Values estimated by a neural network for possibly hypothetical materials:

With ML-HSE06 + SOC, we obtain for the interface of Al0.9375Ga0.0625As0.375P0.625 with ZnSe, coherently strained to (110)-oriented Ge (remark: this method failed a lab check) a VBM of Al0.9375Ga0.0625As0.375P0.625 relative to ZnSe of 0.37 eV. Calculations on the interface of ZnSe with Al0.25Ga0.75As, coherently strained to (001)-oriented InP with ML-HSE06 + SOC (remark: this method failed a lab check) yield a VBM of ZnSe relative to Ga0.75Al0.25As of -0.77 eV. Calculations on the interface of Al0.875In0.125P with Al0.625Ga0.375As0.0625P0.9375, coherently strained to (001)-oriented AlP with ML-HSE06 + SOC (remark: this method failed a lab check) yield a VBM of In0.125Al0.875P relative to Al0.625Ga0.375As0.0625P0.9375 of -0.14 eV. Calculations on the interface of Cd0.625Zn0.375Se with Al0.75Ga0.25As0.6875Sb0.3125, coherently strained to (001)-oriented MgS0.0625Se0.9375 with ML-HSE06 + SOC (remark: this method failed a lab check) yield a VBM of Zn0.375Cd0.625Se relative to Al0.75Ga0.25As0.6875Sb0.3125 of -0.96 eV.